Values estimated by a neural network for real and hypothetical materials.

formula; space group; functional; resistivity ρ at 300 K [μΩ-cm]
MnBi3O12; P-3; ML-r2SCAN; 65
CsOs12Si10As2; P4/mmm; ML-r2SCAN; 17.7